Surrogate-model predictions

formula, symmetry, system, method, remark, result
InGaZnO4, P2/m, "single B atom replacing Zn adjacent to the Ge_Ga substitutional defect, an ordered alloy", estimated HSE06, -, Fermi-level-dependent binding energy at mid-gap -0.26 eV
4H-SiC, -, complex of substitutional phosphorus on the carbon sublattice and the silicon vacancy, surrogate HSE06, -, "complex binding energy, P_C(+1) + v_Si(-4) → P_C–v_Si(-3) 3.77 eV"
ZrO2, P42/nmc, "arsenic migration by the interstitial mechanism, tetragonal, charge +5", estimated r2SCAN, -, energy barrier for diffusion (excluding formation) 2.62 eV
α-Al2O3, -, Fe on Al's site next to interstitial Be, surrogate HSE06, -, binding energy for E_F pinned at mid-gap 1.53 eV
silicon, -, Cl_i-Fe_i complex, ML-predicted HSE06, shallow levels aren't counted, position of the +1/0 level above the VBM 0.98 eV
bulk 2H-WSe2, -, complex of substitutional Al on the W sublattice and As on the W site, surrogate HSE06, -, E_B (neutral) 0.61 eV
wurtzite GaN, -, interstitial Ga beside a Se_N substitution, ML-predicted HSE06, -, binding energy (positive if they attract) (Se_N(+1) + Ga_i(+3) → Se_N–Ga_i(+4)) -1.31 eV
"Hf0.5Zr0.5O2 in hafnia's polar orthorhombic form, with Hf and Zr in alternate (001) planes", -, As on O's site next to interstitial F, estimated HSE06, -, stabilization energy of the pair in As_O(+5) + F_i(0) → As_O–F_i(+5) 1.58 eV